# Estimates from a network trained on simulations

Crystal, Symmetry, System, Theory, Work function [eV]
orthorhombic Co2NiSi, "Cmcm, orthorhombic", (110)-oriented surface, ML-r²SCAN, 4.64